Estimates for ideal, clean interfaces

Formula & Theory & Remark & Ideal work of separation [J/m2] \\
\hline
Im-3m Nb(111) on I-42d CaGeN2(110) & estimated r2SCAN+rVV10 & this method failed a lab check: work of separation & 3.14 \\